GaN(10-10) with a Ti₃SiC₂ overlayer by ML-r2SCAN with HSE06 band edges (remark: this method failed a lab check) → electron barrier 0.68 eV
Cd1 Ge2 O6 Sr1 [R-3] by ML-r²SCAN → electronic permittivity by r2SCAN 3.54
As1 La1 O1 Zn1 [P4/nmm], La_Zn + Zn_La antisite pair, charge: 0 by ML-r²SCAN → energy to exchange two nearby atoms 5.86 eV
Pd1 Sn1 Sr1 [Pnma], neutral missing palladium atom (v_Pd), Pd-rich limit by ML-r²SCAN → defect formation energy 1.63 eV
B6 Sc1 Zr2 [P6/mmm], (10-10)-oriented surface by ML-r2SCAN+rVV10 → surface energy 3.57 J/m²
Sc2SeS2 [C2/m], (100) surface by ML-r2SCAN+rVV10 → surface energy 0.57 J/m²
Au1 Cd1 Ge2 Ni6 Rb1 S12 [Pm] by ML-HSE06 → predicted band gap 1.79 eV
Cd1 Cs1 Ga1 Te3 [P2₁] by ML-r²SCAN → shear modulus 8.8 GPa
Hf₃Ga/a-HfO₂ stack by ML-r²SCAN (remark: a learned potential made the glass) → unrelaxed work of separation 3.44 J/m²
Br2 C1 Fr2 Mn5 O12 V2 [P6₃/m] by ML-r2SCAN+U → mean electron mass 12.0 electron masses
Br6 Os1 Sr3 [P2₁/c], temperature: 300 K by ML-r²SCAN → isotopically pure lattice thermal conductivity 0.45 W/(m K)
Ag1 Li1 Nd2 [P4/mmm] by ML-r²SCAN → bulk modulus 40.4 GPa
Zr5Sb3N [P63/mcm], (0001) surface by ML-r²SCAN → work function 3.21 eV
a-Sc₀.₆₉Ta₀.₃₁O₁.₈₁ by ML-r2SCAN+rVV10 (remark: a learned potential made the glass) → Young's modulus 127 GPa
amorphous As21Si16S63 by ML-r2SCAN+D3 (remark: a learned potential made the glass) → formation energy -0.34 eV/atom
Ge6 La18 Mn1 Pt3 Ta1 [P-62m] by ML-r²SCAN → plasma frequency 1.52 eV
Ti5C4O [C2/m] by ML-r²SCAN → shear modulus 193 GPa
largely disordered PtIr on amorphous HfO2 with 4.5 O/nm² between them by ML-r²SCAN (remark: a learned potential made the glass; this method failed a lab check) → effective work function 5.91 eV
YAu3Al [Pm-3m], (211) surface by ML-r2SCAN+rVV10 → work function 4.12 eV
Au1 Ir1 La2 [P4/mmm] by ML-r²SCAN → shear modulus 20.4 GPa
β-(Al₀.₆₂₅Ga₀.₃₇₅)₂O₃–β-Al₀.₇₅In₀.₅Ga₀.₇₅O₃ heterointerface on β-Ga₂O₃(−201) by an ML model of a dielectric-dependent hybrid + spin-orbit coupling (remark: this method failed a lab check) → hole barrier from the first layer into the second -0.57 eV
H-terminated diamond(001) with an YRh₂ overlayer by ML-r2SCAN with HSE06 band edges (remark: this method failed a lab check) → electron barrier 3.27 eV
Rb14 S21 Sn1 Te1 [P-1], rubidium interstitial migration, ion charge: 1, path: the easiest by ML-r2SCAN+rVV10 on a learned potential's paths → migration barrier 0.43 eV
Li6 Mg3 Rh2 Ti1 Y6 [C2/m] by ML-r²SCAN → plasma frequency 2.04 eV